According to ML-r²SCAN+rVV10, rhombohedral Al$_{2}$O$_{3}$(0001) deposited on cubic SrTiO$_{3}$(100) (remark: this method failed a lab check) has a work of separation of 2.07 J/m².